Within ML-r²SCAN+rVV10, a monoclinic TaON(100)/rhombohedral Ba2PCl(10-14) stack is found to have an interface dipole of 2.18 eV.
Within ML-r²SCAN+rVV10, a monoclinic MgV2O6(001)/cubic MgTe2(100) stack is found to have an interface dipole of -0.44 eV.
a cubic RuSi(110)/cubic AgSbF6(110) stack was studied in ML-r²SCAN+rVV10, where its interface dipole equals -1.20 eV.
Within ML-r²SCAN+rVV10, a trigonal Ti3O(10-10)/rhombohedral MgPSe3(0001) stack is found to have an interface dipole of -1.59 eV.
Within ML-r²SCAN+rVV10, a tetragonal BaMoO4(001)/tetragonal Ba2OTe(001) stack is found to have an interface dipole of 0.13 eV.
Within ML-r²SCAN+rVV10, a cubic ZnSe(110)/cubic SrZrO3(100) stack is found to have an interface dipole of 1.86 eV.
P42/nmc ZrO2(100) on R-3m Sr3V2O8(0001) was studied in ML-r²SCAN+rVV10, where its interface dipole equals 2.38 eV.
Within ML-r²SCAN+rVV10, an orthorhombic Cu3Sn(021)/kesterite Cu2ZnSnS4(100) stack is found to have an interface dipole of -0.56 eV.